# Learned estimates of DFT results for possibly hypothetical materials

With ML-r2SCAN+rVV10, we obtain for YGe(010) covered by rhombohedral BaTiO3(11-20) (remark: this method failed a lab check) a work of separation of 1.7 J/m². With ML-r2SCAN on a learned potential's paths, we obtain for Be migration by the vacancy mechanism in Sr4Be3CdPd2Se6 (Amm2) (charge: 1, path: the easiest) a migration barrier of 1.3 eV. Calculations on a neutral Se vacancy in Co3Rb2Se2 (R-3m) (Se-rich) with ML-r²SCAN yield a formation energy of 3.6 eV. Calculations on a neutral N vacancy in Sr3MoN4 (Pmn21) (N-rich) with ML-r²SCAN yield a formation energy of 3.0 eV. With ML-r2SCAN+rVV10, we obtain for monolayer MoSi2N4 contacted by As(01-12) a unrelaxed work of separation of 0.3 J/m². Calculations on Al(111) on ZnO(10−10) (wurtzite structure) with ML-r2SCAN+rVV10 with HSE06 band edges yield an electron barrier of -0.4 eV. Calculations on Ge dissolved in Ni at 700 K with ML-r²SCAN yield a free energy of segregation to grain boundaries of -0.4 eV. With ML-r²SCAN, we obtain for a stack with a mixed oxide of gallium (75%) and rubidium (25%) between amorphous SiO2 and amorphous HfO2 (remark: a learned potential made the glass; this method failed a lab check; the HfO2 is largely crystalline) a threshold shift of -0.56 V. Calculations on Zr2Pd3As3 (Pnma) with ML-r²SCAN yield a plasma frequency of 2.1 eV. Calculations on Rb2Lu3Mg4InCl14 (C2/m) with ML-r2SCAN+rVV10 yield an electron effective mass of 1.4 m_e. With ML-r2SCAN with HSE06 band edges, we obtain for a native As interstitial (As_i) in BAs (F-43m) (remark: further charges may be stable) a transition level above valence band (+1/0) of 0.5 eV. Calculations on Dy5Lu3Zr2Te5 (R-3m) with ML-r2SCAN+rVV10 (remark: 4f levels left out) yield an estimated band gap of 0.0 eV. With ML-r²SCAN, we obtain for WVCr2 (P4/mmm) a plasma frequency of 5.9 eV. With ML-r2SCAN+rVV10, we obtain for IrSi(011) covered by hexagonal Si3N4(0001) (remark: this method failed a lab check) a work of separation of 3.0 J/m². Calculations on TiPdPt2O6 (Cmmm) with ML-r²SCAN yield a hole mass of 1.1 m_e. Calculations on K4Zn2SiAs4 (R-3) with ML-HSE06 yield an electronic permittivity of 6.4. Calculations on a PbS(110)/BaSiN2(010) heterostructure with ML-r2SCAN+rVV10 with HSE06 band edges yield a valence offset (film less substrate) of -0.1 eV. With ML-r²SCAN, we obtain for BaLi2CuP2O8 (P-1) a shear modulus of 36 GPa. With ML-r²SCAN, we obtain for O dissolved in Ta at 450 K a free energy of segregation to grain boundaries of -1.4 eV. Calculations on the (10-1) surface of ScHf3S6 (C2/m) with ML-PBEsol yield a work function of 4.0 eV. With ML-r2SCAN+rVV10 with HSE06 band edges, we obtain for a PbS(100)/KHgF3(100) heterostructure a valence offset (film less substrate) of 1.9 eV. With ML-r2SCAN+U, we obtain for YCrZrO5 (P2_12_12_1) (evaluated at temperature T = 300 K) an isotopically pure lattice thermal conductivity of 3 W/(m K). Calculations on Se on As's site in CoAs2 (Pbca) with ML-DD-RSH-CAM (remark: further charges may be stable) yield a transition level above valence band (0/-1) of 0.6 eV. With ML-r²SCAN, we obtain for Ge(110) with a Ti3Ga overlayer an interface energy of 0.1 J/m².